Within ML-r2SCAN, Ag3PdF6 (space group Fmmm) is found to have a shear elastic modulus of 9.2 GPa.
Substitutional yttrium on the calcium site (Y_{Ca}) in distorted perovskite calcium hafnium sulfide (in the growth that favours it most) was studied in ML-r2SCAN with HSE06 band edges (remark: further charges may be stable), where its formation energy for EF in the middle of the band gap equals -0.86 eV.
Within ML-r2SCAN+rVV10 with HSE06 band edges, P-62m Pd2Si(10-10) on Fdd2 Ba3P4(010) (remark: this method failed a lab check) is found to have an n-type SBH of 0.47 eV.
Within ML-r2SCAN+rVV10, ZrSnBr6 (space group P-31c) is found to have a shear elastic modulus of 6.9 GPa.
cubic ZnSe(110) with an orthorhombic CuSe2(010) overlayer was studied in ML-r2SCAN+rVV10 with HSE06 band edges (remark: this method failed a lab check), where its n-type SBH equals 1.55 eV.
Within an ML model of a dielectric-dependent hybrid+SOC, K0.5Na0.5TaO3/CaZr0.75Sn0.25O3 on KSbO3(001) (remark: this method failed a lab check) is found to have a conduction band lineup (CaZr0.75Sn0.25O3 measured from K0.5Na0.5TaO3) of 2.23 eV.
Within ML-HSE06, C20H40N4P2 (space group P-1) is found to have a predicted bandgap of 4.02 eV.
Within ML-HSE06, Ge4Te9 (space group Pca2_1) is found to have a predicted bandgap of 1.20 eV.
Within an ML model of a dielectric-dependent hybrid+SOC, the interface of Ba0.5Sr0.5Ti0.5Ge0.5O3 with KTaO3 on KTaO3(001) (remark: this method failed a lab check) is found to have a valence band lineup (Ba0.5Sr0.5Ti0.5Ge0.5O3 measured from KTaO3) of 0.35 eV.
Hf3Ni4Sb4 (space group Pm) was studied in ML-r2SCAN+rVV10, where its shear elastic modulus equals 60 GPa.
Within ML-r2SCAN+rVV10 with HSE06 band edges, rhombohedral InF3(0001) with a tetragonal MoSi2(001) overlayer (remark: this method failed a lab check) is found to have an n-type SBH of 0.63 eV.
Within ML-r2SCAN+U, Ca2ZrMoO6 (space group P-1) is found to have a mh* of 6.7 mₑ.
Within ML-r2SCAN+rVV10, TiO2(OH)2 (space group Cmce) (at 300 K) is found to have an isotopically pure lattice thermal conductivity of 7.0 W/(m K).
amorphous Hf69Ti17La14 oxide was studied in ML-r2SCAN with HSE06's shift (remark: a learned potential made the glass; this method failed a lab check), where its predicted Tauc gap equals 4.44 eV.
Within ML-r2SCAN with hybrid band edges, Hf0.7Si0.3O2 on GaN (remark: a learned potential made the glass; this method failed a lab check) is found to have an electron tunneling barrier of 2.51 eV.
Within ML-r2SCAN with HSE06's shift, melt-quenched amorphous Bi0.47Ba0.31B0.22O1.35 (remark: a learned potential made the glass; this method failed a lab check) is found to have a predicted Tauc gap of 3.34 eV.
Within ML-r2SCAN+rVV10, amorphous In77Hf17W6 oxide (remark: a learned potential made the glass) is found to have a tensile modulus of 108 GPa.
Within ML-r2SCAN+rVV10, amorphous Y45Ba38Al17 oxide (remark: a learned potential made the glass) is found to have a ρ of 4.98 g cm⁻³.
an Y2In contact to InP(001) was studied in ML-r2SCAN with HSE06 band edges (remark: this method failed a lab check), where its n-type SBH equals 0.02 eV.
Within ML-r2SCAN, Mg2Al4Pd11Pt10Au (space group Cm) is found to have a predicted bandgap of 0.00 eV.
Within ML-r2SCAN+rVV10, HfTiSe2S2 (space group P6_3cm) (at 300 K) is found to have an isotopically pure lattice thermal conductivity of 5.2 W/(m K).
Rb2PuSi3O9 (space group P6_3/m) was studied in ML-r2SCAN+U, where its predicted bandgap equals 2.15 eV.
Within ML-r2SCAN+rVV10, bilayer CrS2 (remark: this method failed a lab check) is found to have a separation energy per unit area of 0.387 J/m2.
Within ML-r2SCAN+rVV10, C16H11AgN4O3 (space group P-1) is found to have a ΔHf of -0.05 eV atom⁻¹.